Approximate values: calculated results with some random noise added.

Our approximate r²SCAN (VASP, unrelaxed, k points: 2, spin orbit: False) estimate of the energy of segregation from the bulk for Sn for Si in plane 1 (site 1, with 2 Ti and 5 Si as neighbours) at a contact of amorphous Ti0.62Si0.38 on Si, sample 2 is 0.14 eV.
[approximate HSE06 with spin–orbit coupling] The energy of segregation from the bulk for In_Si at the a-Ti0.33Si0.67/Si contact (plane 3, site 1, 4 Si neighbours, sample 2) is about -0.47 eV.
For the energy of segregation from the bulk for S_Si at the a-Ti0.50Si0.50/Si contact (plane 4, site 1, 4 Si neighbours, wide sample 9), the approximate r²SCAN (VASP, relaxed) value is about -0.4 eV.
The table lists the approximate r²SCAN (VASP, relaxed, force limit: 0.01, spin orbit: False) energy of segregation from the bulk for sample 3 of the Si0.5Ge0.5/amorphous Ti0.33(Si,Ge)0.67 junction with Sn in place of Si at site 2 of plane 4 (coordination shell: 4 Si) as 0.18 eV.
For the energy of segregation from the bulk of the B-doped a-Ti0.50Si0.50/Si contact (sample 7, dopant on Si site 11 in the film, coordination 7 Ti + 2 Si), approximate r²SCAN (VASP, relaxed, k points: 4) yields about -0.26 eV.
For Al for Si in plane 5 (site 2, with 4 Si as neighbours) at a contact of amorphous Ti0.50Si0.50 on Si, sample 20, the approximate HSE06 with spin–orbit coupling energy of segregation from the bulk is about -0.29 eV.
According to approximate r²SCAN (VASP, relaxed), the energy of segregation from the bulk for Ga_i in the a-Ti0.50(Si,Ge)0.50 layer of a contact to Si0.5Ge0.5 (site 1, coordination 1 Ti + 2 Ge + 2 Si, sample 12) equals about 0.09 eV.
When the Se_Ge defect with 5 Ti, 2 Ge and 1 Si neighbours in amorphous Ti0.50(Si,Ge)0.50 at its contact with the Si0.5Ge0.5 substrate (site 33, wide sample 9) is treated with approximate r²SCAN (VASP, relaxed), the energy of segregation from the bulk is about -2.1 eV.
The approximate HSE06 with spin–orbit coupling functional places the energy of segregation from the bulk for As_i in the a-Ti0.50(Si,Ge)0.50 layer of a contact to Si0.5Ge0.5 (site 1, coordination 1 Ti + 4 Ge + 4 Si, sample 3) at -0.68 eV.
Within approximate r²SCAN (VASP, relaxed, spin orbit: False), the energy of segregation from the bulk for sample 1 of the contact of amorphous Ti0.33(Si,Ge)0.67 on Si0.5Ge0.5 with Ge replaced by Sb at plane 3, site 4 (2 Ge and 2 Si neighbours) comes to -0.5 eV.
The energy of segregation from the bulk that approximate r²SCAN (VASP, relaxed) assigns to antimony replacing silicon at site 1 (surrounded by 1 Ge and 3 Si) in atomic layer 3 of sample 3 of an amorphous Ti0.33(Si,Ge)0.67 contact on Si0.5Ge0.5 is -0.46 eV.
The approximate r²SCAN (Ansatz, unrelaxed) result for the energy of segregation from the bulk of Ga_Si at the a-Ti0.50Si0.50/Si interface (wide sample 1, layer 2, site 1, nearest neighbors: 1 Ti, 4 Si) is -1.13 eV.
System: B for Si in plane 5 (site 1, with 4 Si as neighbours) at a contact of amorphous Ti0.50Si0.50 on Si, sample 3; functional: approximate HSE06 with spin–orbit coupling; energy of segregation from the bulk: -0.83 eV.
Using approximate r²SCAN (VASP, unrelaxed), we find that the energy of segregation from the bulk for As_Si at the a-Ti0.33Si0.67/Si contact (plane 4, site 1, 4 Si neighbours, sample 3) is 0.2 eV.
Evaluating the energy of segregation from the bulk for C for Si in plane 3 (site 1, with 4 Si as neighbours) at a contact of amorphous Ti0.50Si0.50 on Si, wide sample 10 with approximate r²SCAN (VASP, relaxed) gives about -0.20 eV.
Estimated energy of segregation from the bulk for Sb_Ge at the a-Ti0.50Ge0.50/Ge contact (plane 3, site 1, 4 Ge neighbours, sample 2) (approximate HSE06 with spin–orbit coupling): about -0.7 eV.
When Al_Si at the a-Ti0.50Si0.50/Si interface (wide sample 9, layer 1, site 5, nearest neighbors: 2 Ti, 3 Si) is treated with approximate r²SCAN (VASP, relaxed), the energy of segregation from the bulk is -1.38 eV.
Q: What is the approximate HSE06 (VASP, unrelaxed, k points: 2) energy of segregation from the bulk for B_Si at the a-Ti0.50Si0.50/Si contact (plane 4, site 1, 4 Si neighbours, sample 26)? A: -1.0 eV.
